Estimates for ideal, clean interfaces

Sn (100)/ScPO4 (100) (zircon structure) | ML-r2SCAN+rVV10 (remark: this method failed a lab check: a work of adhesion's change between two substrates) | W_sep: 0.4 J/m2
Cr5B3 (001) (I4/mcm)/AlAs (110) (F-43m) stack | ML-r2SCAN+rVV10 (remark: this method failed a lab check: work of separation) | W_sep: 3.2 J/m2
NiSi (111) (Pnma)/PdCoO2 (0001) (R-3m) stack | ML-r2SCAN+rVV10 | W_sep: 5.3 J/m2
IrO2 (100) (P4_2/mnm)/MgBr2 (0001) (P-3m1) stack | ML-r2SCAN+rVV10 (remark: this method failed a lab check: work of separation) | W_sep: 0.4 J/m2